{"formula": "junction between K0.5Na0.5TaO3 and SrTiO3, coherently strained to (001)-oriented LSAT", "xc": "an ML model of a dielectric-dependent hybrid + SOC", "remark": "this method failed a lab check", "conduction band offset E_c(second layer) − E_c(first layer) [eV]": -0.08}
{"formula": "LaAl0.5Sc0.5O3/KNb0.75Sb0.25O3 on CaTiO3(001)", "xc": "an ML model of a dielectric-dependent hybrid + SOC", "remark": "this method failed a lab check", "conduction band offset E_c(second layer) − E_c(first layer) [eV]": -3.40}